At the ML-HSE06 + spin-orbit coupling level, InGaP (In fraction 0.1875)/Zn₀.₂₅Cd₀.₃₁₂₅Mg₀.₄₃₇₅S₀.₇₅Se₀.₂₅ on a (001) GaSb substrate shows an estimated energy gap of the first layer of 0.543 eV. According to ML-r2SCAN meta-GGA, Mn₃Ga (I4/mmm) has an ε2^inter(1.25 eV) of 24.7.